Estimates, from a fitted model

ML-estimated elastic constant C11 [GPa]:
SbCoGe, 228
Ti0.28V0.72, 178
Ti0.4Ni0.6B1.97, 492
K3Cr2I9, 22.6
CsZnF3, 81
La2Te2S, 91
DyZrAgO4, 204
Cs3Ca2Cl7, 48.0
cubic ordered Cs0.5Rb0.5Br [Fm-3m, #225], 32.3
Mn2.42Pt0.58In, 136
ScTi0.43Nb0.57O3, 328
FeSbNi, 194
Zr15Si26, 253
Ni0.68Fe0.32, 243
Zr6Sn2Ni, 187
Ti3Sb7, 168
Sn0.97Pr0.03O1.909, 283
Tl2TiBr6, 25.1
BaP [I41md], 66
Nb0.8Cr0.2, 263
PrSb12Pt4, 154
Cr0.3Ag0.7, 125
Ba3In2Si3O12, 190
Fe4.78Ni2.22, 143